# Output of a DFT surrogate for known or invented materials (not first-principles results)

Ca2Al9GaCu (C2/m, no. 12)
functional: ML-r²SCAN
interband ε2 at 1.25 eV: 43.5

La8SrAg4 (C2/m, no. 12)
functional: ML-r²SCAN
ρ: 6.15 g/cm³

LuTc (Pm-3m, no. 221)
functional: ML-r²SCAN
B/G: 3.24

Ca4Ag3In (R-3m, no. 166)
functional: ML-r²SCAN
interband ε2 at 1.25 eV: 9.0

ScNiAuAl (F-43m, no. 216)
functional: ML-r²SCAN
figure of merit ρ0λ: 9.4 ×10⁻¹⁶ Ω m²

ScRhCu4 (F-43m, no. 216)
functional: ML-DFT-LDA
Young modulus: 179 GPa

Ag2MgSnS4 (I-4, no. 82), C incorporated on the S sublattice (CS)
functional: ML-HSE
remark: further charges may be stable
trap depth Ec − Et (0/−): 0.64 eV

AlIn6Fe8Pt12 (R3m, no. 160)
functional: ML-r²SCAN
bulk modulus −V(∂P/∂V): 170 GPa

Zr3TaCrFe3F28 (Cmcm, no. 63)
functional: ML-r2SCAN+U
largest local spin moment inside an integration sphere: 3.76 Bohr magnetons

KFeGe3O8 (P-1, no. 2)
functional: ML-r2SCAN+U
E(VB) − E(VB−1) in the spin channel of the valence-band maximum: 0.013 eV

YWN3 (Cmcm, no. 63)
functional: ML-r²SCAN
maximum ωLO(Γ): 1000 1/cm

Na3Sr3As2Sb (P-62m)
functional: ML-r2SCAN+rVV10
mh* (∥ c): 0.200 m_0